Rough figures, taken from calculations and perturbed at random.

For a boron–nitrogen defect pair (B_C–N_C) in 3C-silicon carbide (F-43m, no. 216), the energy of the lowest-lying structure found with net charge 0 and pair distance 4.36 Å, referenced to the closest pair at the approximate r2SCAN meta-GGA level of theory is about 0.4 eV.
This section concerns vacancy-assisted diffusion of substitutional fluorine on nitrogen sites in WC-type tantalum nitride, whose upper-bound estimate of the three-dimensional migration energy barrier in approximate r2SCAN meta-GGA is about 6.03 eV.
Next is an aluminum–tungsten defect pair (Al_Hf–W_Hf) in ordered Hf0.5Zr0.5O2 (Pc, no. 7, alloy with ordered site occupancy), where approximate HSE06 hybrid DFT puts the Eb (neutral pair from neutral constituents, positive = bound) at 2.67 eV.
Here the electron injection barrier shift for In for Si in plane 3 (site 4, with 4 Si as neighbours) at a contact of amorphous Ti0.33Si0.67 on Si, sample 2 is given by approximate r2SCAN (VASP, relaxed, k points: 4, spin orbit: False) as about 0.39 eV.
For the valence-band edge of Hg0.0625Zn0.6875Cd0.25Se above that of Zn0.125Mg0.875S0.25Se0.75 of the Hg0.0625Zn0.6875Cd0.25Se/Zn0.125Mg0.875S0.25Se0.75 heterojunction on a (001) Hg0.4375Cd0.5625S substrate, approximate HSE06 + SOC yields 0.84 eV.
The value we adopt for the approximate r2SCAN meta-GGA transition level ε(+/0) measured from the VBM of interstitial C next to interstitial C in C (Fd-3m) is 0.06 eV.
If you need the n-SBH for VN(100) (Fm-3m)/GeTe(100) (Fm-3m) (remark: this method failed a lab check: a barrier's change between two metals on one substrate), approximate r2SCAN+rVV10 with HSE06 band edges gives about -0.3 eV.
Modelling a zinc–silicon defect pair (Zn_Si–Si_i) in silicon (Si) (remark: Zn_Si–Si_i(0) has rearranged away from the named sites) with approximate HSE06 hybrid DFT, one finds that the Eb (neutral pair from neutral constituents, positive = bound) is 3.64 eV.
Density functional theory with approximate r2SCAN+rVV10 with HSE06 band edges puts the conduction-band edge of Mo0.5W0.5Te2 above that of InSe for 1L-W0.5Mo0.5Te2/1L-InSe at about 0.6 eV.
We report the approximate dielectric-dependent hybrid + SOC conduction-band edge of β-AlIn0.25Ga0.75O3 above that of β-Ga2O3 for β-Ga2O3/β-AlIn0.25Ga0.75O3 on β-AlIn0.25Ga0.75O3(−201) as about 0.40 eV.
Note that the approximate r2SCAN meta-GGA segregation energy from bulk GaAs for Al- or Ga-site In at the Al0.5Ga0.5As-on-GaAs(001) interface (at a coverage of 1.56 × 10¹⁴ atoms cm⁻²) is -0.1 eV.
The Eb (Fermi level at the host's own trapped hole's level, positive = bound) that approximate HSE06 hybrid DFT assigns to Zr on Ga's site next to Zr on Ga's site in beta-Ga2O3 (C2/m) is -0.34 eV.
For a titanium monovacancy in rutile titanium dioxide (remark: sensitive to the host's soft mode), the metastable transition level ε(3-/4-) measured down from the CBM at the approximate HSE06 hybrid DFT level of theory is 2.48 eV.
[approximate r2SCAN meta-GGA] The impurity energy at the interface relative to the Si interior for the Si0.5Ge0.5/Si(111) heterostructure with an interfacial Ge or Si atom replaced by Sn (at a coverage of 0.65 × 10¹⁴ atoms cm⁻²) (remark: the alloy is an ordered stand-in) is about -0.09 eV.
Approximate HSE06 hybrid DFT predicts the E_rel (Ga site, In0.5Ga0.5As interior, main interface site = 0) for Sc in place of Ga or In at the interface of In0.5Ga0.5As on InP(001) (1.43×10¹⁴ per cm²) to be 0.2 eV.
